# Estimates from a network trained on simulations for known or invented materials (not simulated directly)

MoSSe monolayer (Se side down)/Ta2Se interface by ML-r2SCAN+rVV10 -> rigid work of separation 0.3 J/m^2
NaNb0.5Sb0.5O3/KTa0.5Nb0.5O3 interface, pseudomorphic on CaZrO3(001) by an ML model of a dielectric-dependent hybrid+SOC (remark: this method failed a lab check) -> electron barrier from the first layer into the second layer -0.7 eV
monoclinic Ho1 K2 S4 Sm1 (#3) by ML-r2SCAN meta-GGA -> electronic part of the relative permittivity at the r²SCAN level 4.6
hexagonal B3 Ir7(10-10) (#186) by ML-r2SCAN meta-GGA -> surface energy γ 2.3 J/m^2
rhombohedral C10 Nb3 Sc6 Y3 (#146), neutral C monovacancy, C-rich by ML-r2SCAN meta-GGA -> formation energy 0.7 eV
amorphous In0.81Si0.12Ga0.07O1.56 by ML-r2SCAN meta-GGA (remark: a learned potential made the glass) -> static dielectric constant 14
Al0.5625Ga0.4375As0.625Sb0.375/Si0.1875Ge0.8125 interface, pseudomorphic on Ge0.9Sn0.1(001) by ML-HSE06+SOC (remark: this method failed a lab check) -> hole barrier from the first layer into the second layer -0.4 eV
cubic Al3 In1 Sb4 (#215), Al and In on each other's sites, charge: 0 by ML-r2SCAN+rVV10 -> total energy change on exchanging the positions of two nearby atoms -0.1 eV